# Approximate values from a learned model

Within ML-r2SCAN, quasi-harmonic to first order, Yb3Nb3Ag4Mo6O32 (P-1) is found to have a mean linear thermal expansion at 300 K by r2SCAN of 7.1 10⁻⁶/K.

Sc3YbO (Pm-3m) was studied in ML-r2SCAN+rVV10, quasi-harmonic to first order, where its mean linear thermal expansion at 300 K by r2SCAN equals 10.6 10⁻⁶/K.

Within ML-r2SCAN+rVV10, Sc6Al12Sb9Te6As5 (P-43m) is found to have a mean linear thermal expansion at 300 K of 5.4 ppm/K.

Zr12Cr12Sn2Ir3Pt5 (P4/mmm) was studied in ML-r2SCAN, quasi-harmonic to first order, where its mean linear thermal expansion at 300 K by r2SCAN equals 9.0 10⁻⁶/K.

Within ML-r2SCAN, quasi-harmonic to first order, LaOsO4 (P21/c) is found to have a mean linear thermal expansion at 300 K by r2SCAN of 4.6 10⁻⁶/K.

Within ML-r2SCAN, quasi-harmonic to first order, TiSbO3 (R3c) is found to have a mean linear thermal expansion at 300 K by r2SCAN of 8.1 10⁻⁶/K.

SrTa3GaN3 (P4/nmm) was studied in ML-r2SCAN, quasi-harmonic to first order, where its mean linear thermal expansion at 300 K by r2SCAN equals 7.2 10⁻⁶/K.

NbMnB4 (P6/mmm) was studied in ML-r2SCAN, quasi-harmonic to first order, where its mean linear thermal expansion at 300 K by r2SCAN equals 6.7 10⁻⁶/K.